Estimated by a model fitted to DFT

formula	symmetry	system	method	remark	result
monoclinic HfO2	P21/c	Nb on Hf's site next to W on Hf's site	estimated DFT-HSE06	shallow levels aren't counted	transition level above valence band (+1/0) 3.75 eV
2H-WSe2	P63/mmc	Si on W's site next to Sn on W's site	surrogate DFT-HSE06	shallow levels aren't counted	transition level above valence band (-1/-2) 0.64 eV
β-Ga2O3	C2/m	pair made of Ba at the Ga position and a H interstitial (Ba_Ga–H_i)	ML-predicted DFT-HSE06	shallow levels aren't counted	transition level above valence band (+1/0) 0.95 eV
C	Fd-3m	interstitial H next to interstitial vanadium (V, which isn't a vacancy)	ML-estimated DFT-HSE06	shallow levels aren't counted	transition level above valence band (+1/0) 3.22 eV
4H-SiC	P63mc	Cl on C's site next to Sr on C's site	surrogate DFT-HSE06	shallow levels aren't counted	transition level above valence band (-1/-2) 3.07 eV
cubic InP	F-43m	pair made of C at the P position and Fe at the In position (CP–FeIn)	estimated DFT-HSE06	shallow levels aren't counted	transition level above valence band (0/-1) 0.18 eV
monoclinic ZrO2	-	pair made of an O-on-Zr antisite defect and Y at the Zr position (OZr–YZr)	ML-estimated DFT-HSE06	shallow levels aren't counted	transition level above valence band (0/-1) 1.66 eV
MgO	Fm-3m	N on O's site next to S on O's site	estimated DFT-HSE06	shallow levels aren't counted	transition level above valence band (+1/0) 1.75 eV
orthorhombic Si2N2O	Cmc2_1	pair made of F at the O position and a Li interstitial (F_O–Li_i)	estimated DFT-HSE06	shallow levels aren't counted	transition level above valence band (+2/0) 2.69 eV
c-In2O3	-	pair made of N at the O position and a Ni interstitial (N_O–Ni_i)	ML-estimated DFT-HSE06	shallow levels aren't counted	transition level above valence band (+3/+1) 0.84 eV
zinc blende SiGe	-	pair made of Br at the Si position and a F interstitial (Br_Si–F_i), an ordered alloy	ML-estimated DFT-HSE06	shallow levels aren't counted	transition level above valence band (+2/0) 0.48 eV
diamond cubic Si	-	pair made of substitutional Ag and a Fe interstitial (Ag_Si–Fe_i)	ML-estimated DFT-HSE06	shallow levels aren't counted	transition level above valence band (0/-1) 0.71 eV
α-Al2O3	R-3c	pair made of Hf at the Al position and a Ni interstitial (Hf_Al–Ni_i)	ML-DFT-HSE06	shallow levels aren't counted	transition level above valence band (+4/+3) 0.31 eV
monoclinic ZrHfO4	Pc	pair made of Y at the Zr position and a F interstitial (Y_Zr–F_i), an ordered alloy	ML-predicted DFT-HSE06	shallow levels aren't counted	transition level above valence band (+1/0) 0.67 eV
wurtzite GaN	-	pair made of Sr at the Ga position and Y at the Ga position (SrGa–YGa)	surrogate DFT-HSE06	shallow levels aren't counted	transition level above valence band (0/-1) 0.71 eV
zinc-blende GaSb	F-43m	Hf on Ga's site next to Sn on Ga's site	ML-DFT-HSE06	shallow levels aren't counted	transition level above valence band (+2/0) 0.74 eV